compound & symmetry & functional & remark & result \\
\hline
Ba6Sn3Se8S4 & P-3m1 & ML-r2SCAN+rVV10 and r2SCAN & - & strongest infrared line 260 cm-1 \\
orthorhombic Hf$_2$ZrNiPt$_2$Cr$_3$ & Amm2, No. 38 & ML-r²SCAN & - & estimated band gap with spin-orbit coupling 0.0 eV \\
Zr7Np14Br32Cl16 & P21/c & ML-r2SCAN+U shifted to the HSE06 gap & - & onset of direct absorption at 1 per μm 1.3 eV \\
tetragonal La$_4$Zn$_6$CuSn$_2$Au$_8$ & P$\bar{4}$, No. 81 & ML-r²SCAN & - & states at the Fermi level 0.52 per eV per atom \\
tetragonal RuPd$_3$Ge$_4$ & P4/mmm, No. 123 & ML-r²SCAN & - & reflectance (450 nm) 52 % \\
triclinic BaCuZn$_2$F$_8$ & P$\bar{1}$, No. 2 & ML-r²SCAN & - & gap slope with pressure -25 meV/GPa \\
tetragonal In$_2$SiTe & I$\bar{4}$2d, No. 122 & ML-r2SCAN shifted to the HSE06 gap & - & efficiency of an ideal solar cell 0.5 μm thick by direct absorption 29 % \\
tetragonal HfNi$_2$ZnP$_4$ & I4/mmm, No. 139 & ML-r²SCAN & - & elastic constant (C11) 251 GPa \\
orthorhombic Ta$_3$V$_3$Rh$_2$ & Pmm2, No. 25 & ML-r²SCAN & - & interband ε2 (0.75 eV) 77 \\
Ir3Lu2Si & Cmmm & ML-r²SCAN & - & density 16 g/cm³ \\
monoclinic Cs$_2$BaCl$_4$ & C2/m, No. 12 & ML-r2SCAN + spin-orbit coupling & - & conduction spin splitting 0 meV \\
trigonal Er$_3$Ti$_2$Fe$_{13}$Sn$_3$Ge$_{14}$ & P$\bar{3}$, No. 147 & ML-r²SCAN & 4f moments left out & largest spin moment within a sphere 2.5 μB \\
hexagonal ZrNiIn & P$\bar{6}$2m, No. 189 & ML-r²SCAN & - & longitudinal sound speed 5.2 km/s \\
tetragonal Pt$_2$CrSn & P4/mmm, No. 123 & ML-r²SCAN & - & interband ε2 (0.75 eV) 41 \\
tetragonal PbBe$_2$F$_6$ & P4$_2$/mnm, No. 136 & ML-HSE & - & electronic polarisability 8 Å³ per formula unit \\
trigonal Tb$_2$O$_2$(CN$_2$) & P$\bar{3}$m1, No. 164 & ML-r²SCAN & - & total infrared intensity 7495 km/mol \\
rhombohedral TeTi$_2$ & R$\bar{3}$m, No. 166 & ML-r2SCAN+rVV10 & - & resistivity times mean free path along worst axis 44 ×10⁻¹⁶ Ω m² \\
TiN (001) on LaOBr (001) & - & ML-r2SCAN+rVV10 & this method failed a lab check & work of adhesion (at most twice the metal's surface energy) 0.36 J/m² \\
orthorhombic TiInGe & Pnma, No. 62 & ML-r²SCAN & - & elastic constant (C44) 53 GPa \\
monoclinic Ag$_2$HgGeTe$_2$Se$_2$ & C2, No. 5 & ML-r2SCAN + spin-orbit coupling & - & valence spin splitting 62.0 meV \\
rhombohedral Nb$_5$C$_4$O & R$\bar{3}$m, No. 166 & ML-r²SCAN & - & interband ε2 (3 eV) 9 \\
tetragonal BaCeTi$_2$O$_6$ & I$\bar{4}$2m, No. 121 & ML-r2SCAN+U & - & interband ε2 (1 eV) 1.4 \\
trigonal BaSr$_2$S$_3$ & P$\bar{3}$m1, No. 164 & ML-r2SCAN+rVV10 & - & estimated gap slope with log volume 2.0 eV \\
orthorhombic CaSrSnGe & Amm2, No. 38 & ML-r²SCAN & - & interband ε2 (1.25 eV) 5.6 \\
Ag5MgGa4 & C2/m & ML-r²SCAN & - & absorption of a small sphere in water (700 to 1350 nm) 2.2 μm²/μm³ \\
monoclinic Al$_4$TiO$_8$ & C2/m, No. 12 & ML-r2SCAN + spin-orbit coupling & - & valence spin splitting coefficient α 0.000 eV Å \\
monoclinic La$_{12}$NiSn$_{20}$ & C2, No. 5 & ML-r2SCAN+U & - & magnetisation 0.01 T \\
tetragonal Ca$_2$AlTaO$_6$ & I4/m, No. 87 & ML-r²SCAN & - & density 5.7 g/cm³ \\
monoclinic Ca$_6$SiGa & P2$_1$/m, No. 11 & ML-r²SCAN & - & reflectance (650 nm) 56 % \\
orthorhombic Sr$_3$As$_4$ & Fdd2, No. 43 & ML-r2SCAN+rVV10 & - & electron density of states mass 0.8 m_e \\
tetragonal Rb$_3$Li$_2$GaMo$_4$O$_{16}$ & I$\bar{4}$2d, No. 122 & ML-r²SCAN & - & estimated least direct gap slope with log volume 0.0 eV \\
TlInF6 & P-31c & ML-r2SCAN+U & - & elastic constant (C11) 50 GPa \\